# Properties predicted by machine learning for materials that may not exist (not calculations)

compound & space group & functional & result \\
\hline
Sc3TiN4 & I422 & ML-r2SCAN & electron-phonon resistivity at 300 K 18 μΩ·cm \\
ZrSe2 monolayer/TaSe2 interface & - & ML-r2SCAN+rVV10 & unrelaxed W_sep 0.3 J/m2 \\
Gd2CaTiO6 & P312 & ML-HSE06, on the structure from r2SCAN+U & electronic part of the relative permittivity (εel) 4.0 \\
Sr2Sn3C3 & P-1 & ML-r2SCAN & average linear thermal expansion coefficient at room temperature 12 ppm/K \\